Estimates, from a fitted model

For each compound: ML-estimated melting temperature [kelvin]; ML-estimated formation enthalpy [eV atom⁻¹]
Rb7NbSb4: 920, -0.52
Cr3.2Pt0.8: 1900, -0.07
Zn2V: 1400, -0.10
Sn2CsI5 [I4/mcm, tetragonal]: 640, -0.8
TcRb2I6: 840, -0.9
Nb7Ge: 2100, -0.17
Zn2Al: 770, -0.07
SrAs: 1600, -1.2